LiAlSe2 (Pna21)
functional: ML-r2SCAN
maximum k_t²: 1.01 %

C$_9$H$_{13}$N$_5$O$_5$ (P2$_1$, monoclinic)
functional: ML-r2SCAN
maximum k_t²: 1.00 %

Cd$_2$ZrGeP$_4$ (I$\bar{4}$, tetragonal)
functional: ML-r2SCAN
maximum k_t²: 0.04 %

ordered Hf$_{0.5}$Zr$_{0.5}$S$_3$ (Pm, monoclinic)
functional: ML-r2SCAN+rVV10 and r2SCAN
maximum k_t²: 0.13 %

Ga2Te3 (Cc)
functional: ML-r2SCAN+rVV10 and r2SCAN
maximum k_t²: 0.58 %

CrTaO4 (R3m)
functional: ML-r2SCAN+U and HSE06
maximum k_t²: 1.59 %

BaAg$_2$SnSe$_4$ (Ama2, orthorhombic)
functional: ML-r2SCAN+rVV10 and r2SCAN
maximum k_t²: 0.61 %

NiTa$_2$F$_{12}$ (C2, monoclinic)
functional: ML-r2SCAN+rVV10 and r2SCAN
maximum k_t²: 0.30 %

KNa2Be6(BO3)5 (C2)
functional: ML-r2SCAN
maximum k_t²: 0.40 %

BeHg$_4$Se$_3$S$_2$ (P2, monoclinic)
functional: ML-r2SCAN
maximum k_t²: 1.32 %

LaCuFeS$_4$(S$_2$) (P1, triclinic)
functional: ML-r2SCAN+U and HSE06
maximum k_t²: 3.83 %

BaCaZnBi$_2$ (Cmc2$_1$, orthorhombic)
functional: ML-r2SCAN+rVV10 and r2SCAN
maximum k_t²: 2.77 %